Machine-learning estimates, not calculations

formula; theory; remark; result
MoP(10-11)/Pd7Se4(010); estimated r2SCAN+rVV10; -; work per unit area to separate the interface into two free surfaces 2.83 J m-2
Fm-3m SrCl2(111) on P3121 GaAsO4(0001); estimated r2SCAN+rVV10; -; work per unit area to separate the interface into two free surfaces 0.99 J m-2
TiGa3(101)/YB12(111); estimated r2SCAN+rVV10; -; work per unit area to separate the interface into two free surfaces 4.01 J m-2
P-62m TaN(10-10) on P42/nmc HfO2(001); estimated r2SCAN+rVV10; this method failed a lab check: work of separation; work per unit area to separate the interface into two free surfaces 2.6 J m-2
WSi2(001)/PbS(100); estimated r2SCAN+rVV10; this method failed a lab check: work of separation; work per unit area to separate the interface into two free surfaces 1.22 J m-2
NbAu2(10-11)/Na2Se(110); estimated r2SCAN+rVV10; this method failed a lab check: work of separation; work per unit area to separate the interface into two free surfaces 1.19 J m-2
TiC(100)/Li3Sb(110); estimated r2SCAN+rVV10; this method failed a lab check: work of separation; work per unit area to separate the interface into two free surfaces 1.03 J m-2
BaZrO3(100)/As2Te3(100); estimated r2SCAN+rVV10; -; work per unit area to separate the interface into two free surfaces 0.29 J m-2
Im-3m Nb(110) on P4132 Ta3Al2C(100); estimated r2SCAN+rVV10; -; work per unit area to separate the interface into two free surfaces 4.4 J m-2
VRh3(100)/W2B(001); estimated r2SCAN+rVV10; -; work per unit area to separate the interface into two free surfaces 6.7 J m-2
TaAs2(20-1)/LiPd(10-10); estimated r2SCAN+rVV10; -; work per unit area to separate the interface into two free surfaces 2.66 J m-2
Nb2C(100)/VB(001); estimated r2SCAN+rVV10; -; work per unit area to separate the interface into two free surfaces 3.97 J m-2
Ti3AlC(100)/AgLaOS(001); estimated r2SCAN+rVV10; this method failed a lab check: work of separation; work per unit area to separate the interface into two free surfaces 2.58 J m-2
Nb2Se(001)/Sc2O3(110); estimated r2SCAN+rVV10; this method failed a lab check: work of separation; work per unit area to separate the interface into two free surfaces 1.25 J m-2
Ta2Si(101) with an Au(001) overlayer; estimated r2SCAN+rVV10; this method has passed no lab check, and failed one on pairs that react; reversible work per unit area to separate the interface into two free surfaces 3.27 J m-2
ZrPtGe(100)/Bi2GeO5(100); estimated r2SCAN+rVV10; this method failed a lab check: work of separation; work per unit area to separate the interface into two free surfaces 3.85 J m-2
MoP(10-11)/ScAl3(100); estimated r2SCAN+rVV10; -; work per unit area to separate the interface into two free surfaces 3.45 J m-2
Ti3AlN(110)/Ac(110); estimated r2SCAN+rVV10; -; work per unit area to separate the interface into two free surfaces 2.71 J m-2
Au(110)/SnO2(100); estimated r2SCAN+rVV10; this method failed a lab check: work of separation; work per unit area to separate the interface into two free surfaces 0.95 J m-2
Mo(100)/Ni3C(10-14); estimated r2SCAN+rVV10; -; work per unit area to separate the interface into two free surfaces 4.99 J m-2
CoPt(001)/RuAl2(111); estimated r2SCAN+rVV10; this method failed a lab check: work of separation; work per unit area to separate the interface into two free surfaces 3.4 J m-2
body-centered cubic W(100)/CsCuO(010); estimated r2SCAN+rVV10; this method failed a lab check: work of separation; work per unit area to separate the interface into two free surfaces 0.56 J m-2
Pnma Co2Si(001) on Pm-3m MgPd(100); estimated r2SCAN+rVV10; -; work per unit area to separate the interface into two free surfaces 3.13 J m-2
K(110)/RbAlF4(001); estimated r2SCAN+rVV10; this method failed a lab check: work of separation; work per unit area to separate the interface into two free surfaces 0.27 J m-2